At the ML-r2SCAN+rVV10 with HSE06 band edges level, fluorite-structured ThO2(110) covered by Au(001) shows an electron injection barrier of 4.01 eV. According to ML-HSE06, melt-quenched amorphous Te0.59S0.41 (remark: a learned potential made the glass) has a predicted Eg excluding tail states of 1.34 eV.